These calculated values have been blurred a little, so none is exact.

In this work, the charge-state transition level (+/0) referenced to the VBM for C substituting for Si complexed with an O self-interstitial (C_Si–Oᵢ) in alpha-quartz O₂Si (P3₂21, No. 154) at the approximate r2SCAN level is about 0.83 eV.
In this work, the Em in the (0 0 1) plane for Be hopping between interstitial positions in tetragonal OSn (charge state +2) at the approximate r2SCAN level is 1.0 eV.
For the E_rel (lowest found at r = 3.53 Å, q = +1, zero at the nearest pair) of S substituting for O complexed with Zr substituting for Ga (S_O–Zr_Ga) in β-Ga₂O₃, approximate r2SCAN yields about -0.79 eV.
The value we adopt for the approximate HSE06 metastable charge-state transition level (4+/3+) under the CBM of N substituting for O complexed with Sr substituting for Hf (N_O–Sr_Hf) in ordered Hf₀.₅Zr₀.₅O₂ (Pc, No. 7, ordered arrangement of the alloy atoms) (remark: the host may rearrange around N_O–Sr_Hf(+3)) is about 4.93 eV.
Question: For As for Ge in plane 2 (site 3, with 1 Ge and 3 Si as neighbours) at a contact of amorphous Ti0.33(Si,Ge)0.67 on Si0.5Ge0.5, sample 3, what is the E_seg relative to the bulk in approximate r2SCAN (VASP, relaxed, k points: 4)? Answer: -0.65 eV.
Modelling P63/mmc Ti3AlC2(0001) on Pm-3m RbMnF3(111) (remark: this method failed a lab check: a barrier's change between two metals on one substrate) with approximate r2SCAN+rVV10 with HSE06 band edges, one finds that the p-type Schottky barrier is 3.27 eV.
Result for P6₃/mmc WS₂(0001) deposited on R3̄m KDyS₂(0001), approximate r2SCAN+rVV10 level, work of separation: about 0.4 J/m².
The work of separation that approximate r2SCAN+rVV10 assigns to CuAl2-type Ni₂B(101) covered by Ru(0001) is 4.76 J/m².
Using approximate r2SCAN, we find that the E_rel (lowest found at r = 5.67 Å, q = 0, zero at the nearest pair) for Si substituting for As complexed with Te substituting for As (Si_As–Te_As) in zinc-blende AsGa is about 0.03 eV.
With the approximate r2SCAN functional, the barrier to long-range migration in three dimensions for Mo migration by the interstitial mechanism in Ge (Fd-3m, diamond-cubic, charge +1, unpaired electrons: 1) (remark: The search reached its limit of time before it had tried every likely hop, so a lower path is likelier than usual; The program warned of excitonic_instability at the lowest form or on the highest hop, so an electronic state may not be the lowest; If the spin changes on the way, to 3 unpaired electrons, the barrier in r2SCAN could be as low as 0.68 eV; If the spin changes on the way, to 5 unpaired electrons, the barrier in r2SCAN in the smaller cell could be as low as 0.83 eV) works out to about 0.7 eV.
Density functional theory with approximate HSE06+SOC puts the change in n-type Schottky barrier height for P for Si in the film (site 2, with 5 Ti and 2 Si as neighbours) at a contact of amorphous Ti0.50Si0.50 on Si, sample 23 at -0.03 eV.
For the n-type Schottky barrier of P4/nmm SnO(001) covered by Pnma NiGe(001) (remark: this method failed a lab check: a barrier's change between two metals on one substrate), approximate r2SCAN+rVV10 with HSE06 band edges yields about -0.45 eV.
Our approximate PBE0 estimate of the charge-state transition level (-/2-) referenced to the VBM for N substituting for O complexed with a missing O atom (N_O–v_O) in cubic O₃Y₂ (Ia3̄, No. 206) is 5.67 eV.
For I4/mcm Ba₃SiO₅(110) on top of P4̄m2 InGaSb₂(100) [zincblende (110)], approximate r2SCAN+rVV10 with HSE06 band edges gives the barrier height for holes going from the film to the substrate as about -2.4 eV.
Here the migration barrier ΔEm in all three dimensions (upper limit) for N migration by the interstitial mechanism in HfZrO4 (Pc, ordered ferroelectric, charge -3) is given by approximate r2SCAN as 2.14 eV.
Here the energy of segregation from the germanium interior to the interface for Cl as an interstitial at the interface of Ge on Si(110) (1.59×10¹⁴ per cm²) (remark: another sort of site lies lower) is given by approximate r2SCAN as about -0.08 eV.
The approximate r2SCAN (VASP, unrelaxed, k points: 2) functional places the E_seg relative to the bulk for sample 3 of the Si₀.₅Ge₀.₅/amorphous Ti₀.₅₀(Si,Ge)0.50 junction with Si replaced by P at site 1 of plane 1 (neighbour shell of 1 Ti, 1 Ge and 2 Si) at about -0.85 eV.
